Surrogate-model predictions for known or invented materials

At the ML-r2SCAN+rVV10 level, tetragonal CuBSe2(101) with a tetragonal AgGaSe2(101) overlayer (remark: this method failed a lab check) shows a work of separation of 0.77 J/m².
According to ML-DFT-r2SCAN, triclinic RhRb2Cs2O5 (space group P1) has a shear modulus of 10.3 GPa.
At the ML-r2SCAN with HSE06 band edges level, a Tc_{W} center in rhombohedral WY6O12 (space group R-3) (remark: further charges may be stable) shows a transition level above valence band (0/-1) of 2.17 eV.
According to ML-DFT-r2SCAN, orthorhombic AlLa3C3 (space group Pnma) has an energy of formation of -0.25 eV/atom.
According to ML-DFT-r2SCAN, Ti2Ir3Zn2 (space group C2/m) has a plasma frequency of 3.55 eV.
At the ML-DFT-r2SCAN level, the (102) surface of CdIn2GeN4 (space group I-42m) shows an ionization energy of 5.33 eV.
According to ML-DFT-r2SCAN, orthorhombic Yb5Mg2B20Rh3 (space group Pbam) has an estimated band gap of 0.00 eV.
At the ML-r2SCAN+U level, rhombohedral TaCo2AsO6 (space group R-3) shows a mean electron mass of 2.75 m_e.
At the ML-r2SCAN+rVV10 level, rhombohedral Ga7Te10(01-12) with a tetragonal W5Si3(110) overlayer (remark: this method failed a lab check) shows a work of separation of 1.96 J/m².
At the ML-DFT-r2SCAN level, the (130) surface of tetragonal FeCa4O5 (space group I4) shows an ionization energy of 2.52 eV.
According to an ML model of the study of adsorption in HSE06 (starting from r2SCAN+rVV10's structures), the (0001) surface of trigonal TiCuBiO4 (space group P3) has an adsorption energy of O by HSE06 of 2.70 eV.
At the ML-DFT-HSE06 level, MgSe (space group P4/nmm) shows an electronic permittivity of 4.59.